| Compound | Space group | System | Method | Remark | Result |
|---|---|---|---|---|---|
| KBa$_7$Fe$_2$Ti$_3$Nb$_3$O$_{24}$ | R3m | - | ML-PBEsol+U | - | ε$_s$ 114 |
| plutonium(IV) oxide | P4$_2$/mnm | (100) surface plane, from the bulk band edges | ML-r²SCAN+U | - | valence band maximum below the vacuum level 5.85 eV |
| Si$_{0.46}$B$_{0.45}$K$_{0.09}$O$_{1.64}$ glass | - | - | ML-r²SCAN+rVV10 | a learned potential made the glass | tensile modulus 36.9 GPa |
| In$_2$TiF$_6$ | C2/m | - | ML-r²SCAN+U | - | estimated band gap 1.77 eV |
| Si$_2$Se$_5$ | I4/m | at 300 K | ML-r²SCAN+rVV10 | - | lattice contribution to thermal conductivity in the isotopically pure limit 2.28 W/(m K) |
| Li$_2$Sn(OH)$_6$ (2L) | - | - | ML-r²SCAN+rVV10 | this method failed a lab check | energy per unit area required to separate the layers 0.463 J/m² |
| BaCaMg₂P₂F₂ | P4/nmm, No. 129 | - | ML-DFT-HSE06 | - | estimated band gap 2.30 eV |
| La7In7P2Cl24 | P1 | - | ML-r²SCAN+rVV10 | - | m$_h$* 3.9 m0 |